Neural-network predictions for known or invented materials:

ML-r2SCAN+rVV10 run on LiRhO2 (10-14) grown on terbium (0001) (remark: this method failed a lab check) finished: work of separation = 4.15 J/m²
ML-r2SCAN with HSE06 band edges run on tetragonal AlGaP2 [P-4m2, #115], P-on-Ga antisite defect (remark: further charges may be stable) finished: transition level above valence band (+1/0) = 1.38 eV
ML-r2SCAN+U run on triclinic W2FeLi2Se8 [P-1, #2] finished: mean electron effective mass = 2.34 electron masses
ML-r2SCAN+rVV10 with HSE06 band edges run on hafnium disulfide monolayer in contact with lead (110) (remark: this method failed a lab check) finished: electron barrier = 0.24 eV
ML-r2SCAN+rVV10 run on orthorhombic Bi4SnTl2As [Pmna, #53] (remark: without LO-TO splitting) finished: highest zone-center phonon frequency = 165 cm⁻¹
ML-r2SCAN+rVV10 run on h-BN monolayer in contact with zirconium carbide (100) finished: unrelaxed work of separation = 0.36 J/m²
ML-r2SCAN+rVV10 with HSE06 band edges run on MgCdGe2As4 [I-4], Fe on Mg's site (remark: further charges may be stable) finished: transition level above valence band (0/-1) = 1.09 eV
ML-r2SCAN run on orthorhombic GaLi2 [Cmcm, #63], one lithium and one gallium atom with their lattice sites swapped, charge: 0 finished: energy to exchange two nearby atoms = 0.77 eV
ML-r2SCAN+rVV10 with HSE06 band edges run on platinum tetrafluoride (100)/copper indium sulfide (110) junction finished: valence offset (film less substrate) = -1.29 eV
ML-r2SCAN on a learned potential's paths run on tetragonal ZnCoMn2 [P4mm, #99], vacancy-mediated Mn self-diffusion, path: the easiest finished: migration barrier = 0.86 eV
ML-HSE06 on a learned potential's paths run on rhombohedral NaFe3Al6Zr6O30B3F [R3m, #160], vacancy-mediated F self-diffusion, ion charge: -1, path: the easiest finished: migration barrier = 4.43 eV
ML-r2SCAN run on cubic SnCoHfLi(110) [F-43m, #216] finished: surface energy = 1.70 J/m²
ML-r2SCAN run on tetragonal TiPuGe(001) [P4/nmm, #129] finished: work function = 2.59 eV
ML-r2SCAN+rVV10 run on rhombohedral tribarium tungstate (Ba3WO6) [R-3, #148] finished: bulk modulus = 93 GPa
ML-r2SCAN with HSE06 band edges run on monoclinic CaGe4O9 [C2, #5], Cr substitutional on Ge (remark: further charges may be stable) finished: transition level above valence band (+1/0) = 2.61 eV
ML-r2SCAN run on orthorhombic Rh10ZnTiLa8 [Ima2, #46] finished: estimated band gap = 0.00 eV
ML-r2SCAN run on orthorhombic CRh3Zn2 [Cmmm, #65] finished: shear modulus = 82 GPa
ML-r2SCAN with hybrid band edges run on Hf0.7B0.3O1.85/gallium arsenide stack (remark: a learned potential made the glass; this method failed a lab check) finished: electron barrier = 2.39 eV
ML-r2SCAN+rVV10 run on amorphous Al2O3-SnO2-ZnO (31.9 mol% ZnO and 22.7 mol% Al2O3, balance SnO2) (remark: a learned potential made the glass) finished: Young's modulus = 130 GPa
ML-r2SCAN+rVV10 run on amorphous Bi2O3-GeO2-Ta2O5 (27.9 mol% Bi2O3 and 19.1 mol% Ta2O5, balance GeO2) (remark: a learned potential made the glass) finished: Young's modulus = 62 GPa
ML-r2SCAN with HSE06 band edges run on MgAg/InGaP2 (001) Schottky junction (remark: this method failed a lab check) finished: electron barrier = 0.74 eV
ML-r2SCAN run on interface between crystalline Hf3NbC4 and hafnium oxide, interfacial oxygen 4.5 nm⁻² (remark: a learned potential made the glass; this method failed a lab check) finished: effective work function = 3.60 eV
ML-r2SCAN+rVV10 run on lithium (110)/Li-terminated lithium aluminate (101) interface (remark: this method failed a lab check) finished: work of separation = 0.81 J/m²
ML-RPBE run on orthorhombic PdSb3(010) [Imm2, #44] finished: adsorption energy of OOH by RPBE = 3.92 eV